Machine-learning estimates, not calculations

P63/mmc Cr2AlC(0001) on Fd-3m Fe3O4(111); ML-r²SCAN+rVV10; interfacial work of separation: 3.92 J m⁻²
Fm-3m HgPo(100) on P-6m2 WC(10-10); ML-r²SCAN+rVV10; interfacial work of separation: 1.41 J m⁻²
PbBr2 (001)/rhombohedral InSe (0001); ML-r²SCAN+rVV10; interfacial work of separation: 0.19 J m⁻²
As (0001)/NbIr3 (111); ML-r²SCAN+rVV10; interfacial work of separation: 2.18 J m⁻²